Estimated by a model fitted to DFT

Crystal; System; Theory; Remark; +1/0 level, VBM-referenced [eV]
zinc-blende GaAs; Mn_Ga substitution paired with substitutional silicon on the gallium sublattice; estimated HSE06; shallow levels aren't counted; 0.1